Machine-learning estimates, not calculations

Crystal	Method	Interfacial work of separation [J/m2]
Fm-3m NaCl(100) on P4/nmm LaSF(001)	estimated r²SCAN+rVV10	0.7